Estimates, from a fitted model

# ML-estimated band-gap energy [electron volts]; ML-estimated polycrystalline bulk modulus [GPa]
Ho3Ga0.96Al0.04O6 = 5.40 159
HfS1.4Te0.6 = 0.94 36.5
Tb(InSe2)3 = 1.00 49.3
Sr3ScBi3O9 = 3.00 67
MgTi2(AsO5)2 = 3.24 103
CF0.8Cl3.2 = 6.49 7.0
Ag2Ge0.98Si0.02P2 = 0.96 76
trigonal Fe0.17ZrS0.8Se1.2 (P-3m1) = 0.69 44.9